ML estimates for possibly hypothetical materials (not calculations):

Calculations on RuO<sub>2</sub>(100) [P4<sub>2</sub>/mnm] on MgSb<sub>2</sub>O<sub>6</sub>(100) [P4<sub>2</sub>/mnm] with ML-r2SCAN+rVV10 (remark: this method failed a lab check) yield a work of separation per unit area of 3.1 J/m².

Calculations on C<sub>N</sub> in P<sub>3</sub>N<sub>5</sub> [C2/c] with ML-DD-RSH-CAM (remark: further charges may be stable) yield a (+1/0) level relative to the valence band maximum of 0.4 eV.

With ML-DFT-r2SCAN, we obtain for the Ga<sub>3</sub>Hf/a-HfSiO<sub>4</sub> interface (remark: a learned potential made the glass; this method failed a lab check) an eWF of 4.2 eV.

With ML-DFT-r2SCAN, we obtain for the (101) surface plane of Ca<sub>8</sub>V<sub>6</sub>HSi<sub>6</sub>O<sub>26</sub>F [P1] a specific surface energy of 1.2 J/m².